Estimates, from a fitted model

ML-estimated formation enthalpy [eV/atom]
NNi8: -0.01
FeI3: -0.30
Na3O8P2Sc: -2.9
Ti9Cu: -0.03
CN10P3Zn6: -0.56
NaTe2Tl3: -0.45
CaSb3: -0.51
Rb2MnH9: -0.11
BiClSe: -0.67
AlN7W3: -0.43
HoIO: -3.0
Ge2HfPt [Fm-3m]: -0.72
I2O7: -0.14
Dy2S6W: -1.5
Fe2GeO5: -1.8
Ca2GeO5: -2.7
CsTiBr5: -1.6
Ga2Se0.05Te2.95: -0.56
As3La4: -1.5
Cl2O: 0.02
LiSrN: -0.60
Mg2V [Fd-3m]: 0.09
LaHg3: -0.49
Hf2P3: -1.2